According to ML-HSEsol, Li16Hg7SnF8Cl24 (Cm) has an E_form of -1.78 eV per atom. According to ML-r²SCAN+U, Ca₂MnAlO₆ (C2, no. 5) has an E_form of -2.75 eV per atom. At the ML-r²SCAN level, LiYGe₂Se₄ (Cm, no. 8) shows an E_form of -1.04 eV per atom. According to ML-r²SCAN, NbZrCu₄Al₂ (P-6m2, no. 187) has an E_form of -0.28 eV per atom.